Calculated results with some random noise added

{"compound": "monoclinic HfO2", "system": "complex of a La atom occupying a Hf site and a N_O substitution", "method": "approximate HSE06", "binding energy (positive if they attract) (La_Hf(-1) + N_O(-1) → La_Hf–N_O(-2)) [eV]": -0.4}
{"compound": "HfZrO4", "space_group": "Pc", "system": "single Mg atom replacing Hf directly beside Ta occupying one Hf site, an ordered alloy", "method": "approximate HSE06", "remark": "the host may rearrange around Mg_Hf–Ta_Hf(+1); the host may rearrange around Mg_Hf(0)", "binding energy of the +1 complex [eV]": 0.16}
{"compound": "α-Al2O3", "space_group": "R-3c", "system": "F on O's site next to interstitial O", "method": "approximate HSE06", "remark": "F_O–O_i(-1) has rearranged away from the named sites", "binding energy evaluated at mid-gap [eV]": 3.33}
{"compound": "β-Ga2O3", "space_group": "C2/m", "system": "complex of one Si atom in place of a host Ga atom and Zr at a site normally held by Ga at nearest-neighbour separation", "method": "approximate HSE06", "Fermi-level-dependent binding energy at the conduction band's bottom [eV]": -0.68}
{"compound": "rutile GeO2", "system": "Al-on-Ge substitution immediately neighbouring Al occupying one Ge site", "method": "approximate HSE06", "energy released by the reaction Al_Ge(-1) + Al_Ge(-1) → Al_Ge–Al_Ge(-2) [eV]": 0.01}
{"compound": "zinc-blende CdTe", "system": "complex of substitutional arsenic on the tellurium sublattice and indium in place of one cadmium atom", "method": "approximate HSE06", "binding energy (positive if they attract) (between neutral defects) [eV]": 2.34}
{"compound": "zinc-blende GaAs", "system": "B substituting for Ga next to interstitial Li", "method": "approximate HSE06", "binding energy for E_F pinned at the valence band's top [eV]": -0.35}
{"compound": "silicon", "system": "complex of Te on the Si site and a Cl_i interstitial", "method": "approximate HSE06", "binding energy with pair and constituents neutral [eV]": 1.19}
{"compound": "wurtzite GaN", "system": "F at an interstitial site paired with Fe occupying one Ga site at nearest-neighbour distance", "method": "approximate HSE06", "remark": "Fe_Ga–F_i(+1) can rearrange into a lower defect; Fe_Ga–F_i can rearrange into a lower defect; F_i can rearrange into a lower defect", "binding energy of the pair in charge state +1 [eV]": -0.19}
{"compound": "alpha-quartz SiO2", "space_group": "P3221", "system": "interstitial Na beside B replacing a Si atom", "method": "approximate HSE06", "binding energy with the Fermi level at the valence band's top [eV]": 0.26}
{"compound": "Si2N2O", "space_group": "Cmc21", "system": "N_O substitutional defect as a nearest neighbour of the F-on-O substitution", "method": "approximate HSE06", "remark": "the host may rearrange around F_O(0)", "neutral complex dissociation energy [eV]": 3.29}
{"compound": "cubic BN", "system": "C on B's site next to a vacancy of N", "method": "approximate HSE06", "remark": "C_B–v_N(-2) can rearrange into a lower defect; the host may rearrange around C_B–v_N(-2); C_B–v_N can rearrange into a lower defect; v_N can rearrange into a lower defect", "binding energy (positive if they attract) (C_B(-1) + v_N(-1) → C_B–v_N(-2)) [eV]": 3.93}
{"compound": "wurtzite AlN", "system": "first-neighbour pair formed by Ca substituting for Al and Ca substituting for Al", "method": "approximate HSE06", "binding energy (positive if they attract) (between neutral defects) [eV]": -0.08}
{"compound": "α-SnO", "system": "nearest-neighbour configuration of a single Sn vacancy and an extra H atom between lattice sites", "method": "approximate HSE06", "binding energy (positive if they attract) (Fermi level at mid-gap) [eV]": 2.07}
{"compound": "zincite (ZnO)", "system": "V_Zn vacancy beside fluorine substituting for oxygen", "method": "approximate HSE06", "pair binding energy for a Fermi level at the conduction band's bottom [eV]": 1.58}
{"compound": "zinc-blende InP", "system": "Sn on In's site next to interstitial H", "method": "approximate HSE06", "neutral complex dissociation energy [eV]": 1.14}
{"compound": "anatase (TiO2)", "system": "F on O's site next to Y on Ti's site", "method": "approximate HSE06", "remark": "the host may rearrange around Y_Ti(+1)", "binding energy when E_F lies at the host's own trapped hole's level [eV]": 0.12}
{"compound": "germanium", "system": "complex of one Si atom in place of a host Ge atom and Si at a site normally held by Ge at nearest-neighbour separation", "method": "approximate HSE06", "binding energy (attraction positive) for Si_Ge(0) + Si_Ge(0) → Si_Ge–Si_Ge(0) [eV]": -0.09}
{"compound": "zircon-type ZrSiO4", "system": "nearest-neighbour configuration of a single Al atom replacing Si and substitutional La on the Zr site", "method": "approximate HSE06", "remark": "the host may rearrange around Al_Si–La_Zr(+1)", "fixed-charge binding energy (q = +1) [eV]": 0.81}
{"compound": "hexagonal La2O3", "system": "extra H atom between lattice sites paired with Y occupying one La site at nearest-neighbour distance", "method": "approximate HSE06", "binding energy of the +1 complex [eV]": 0.43}
{"compound": "4H-SiC", "system": "F at an interstitial site next to a vacant Si site", "method": "approximate HSE06", "remark": "v_Si–F_i can rearrange into a lower defect; v_Si can rearrange into a lower defect", "pair binding energy (v_Si(-2) + F_i(-1) → v_Si–F_i(-3)) [eV]": 1.86}
{"compound": "diamond", "system": "nearest-neighbour pair of the H_i defect and the S_C substitutional defect", "method": "approximate HSE06", "binding energy in the neutral charge state [eV]": 2.59}
{"compound": "monoclinic ZrO2", "space_group": "P21/c", "system": "Si_Zr-F_i complex", "method": "approximate HSE06", "remark": "the host may rearrange around Si_Zr–F_i(0); Si_Zr–F_i can rearrange into a lower defect; the host may rearrange around F_i(0); F_i can rearrange into a lower defect", "binding energy (positive if they attract) (between neutral defects) [eV]": 0.79}
{"compound": "SiGe, ordered as zinc blende (the real alloy is random)", "system": "vacancy on the Ge sublattice paired with B occupying one Ge site at nearest-neighbour distance", "method": "approximate HSE06", "remark": "B_Ge–v_Ge(-2) can rearrange into a lower defect; v_Ge(-3) can rearrange into a lower defect", "pair binding energy for a Fermi level at the conduction band's bottom [eV]": -0.58}